According to ML-r2SCAN+U, GaV3O9 in C2/m has a bulk elastic modulus of 94 GPa.